ammonium fluosilicate in I4/m
functional: ML-HSE
electronic dielectric constant: 1.97

K4Rb4As15P5 in Cm
functional: ML-r²SCAN
ε∞ (r2SCAN): 4.90

BaCu2Te2 in I4/mmm
functional: ML-HSE
electronic dielectric constant: 9.4

Ba2SiS4 in P21/m
functional: ML-r²SCAN and r²SCAN+rVV10
electronic dielectric constant: 4.39

ordered In₀.₇₅Ga₀.₂₅Sb in P4̄3m
functional: ML-r²SCAN
ε∞ (r2SCAN): 15.6

LiZn₂Mg₂AlN₄ in P2₁/m
functional: ML-r²SCAN
ε∞ (r2SCAN): 5.39

Bi₂SbBr₂Cl₄ in P1
functional: ML-r²SCAN
ε∞ (r2SCAN): 5.10

V₂YMoO₆ in C2/m
functional: ML-HSE
electronic dielectric constant: 5.84

Al₃MoO₆ in R3
functional: ML-r²SCAN
ε∞ (r2SCAN): 3.93

Ba₂Hf₉TeO₂₂ in I4̄m2
functional: ML-r²SCAN
ε∞ (r2SCAN): 4.42

Ag₂Si₂O₅ in Pbcm
functional: ML-HSE
electronic dielectric constant: 3.00

ScAsO4 in I41/amd
functional: ML-HSE
electronic dielectric constant: 3.56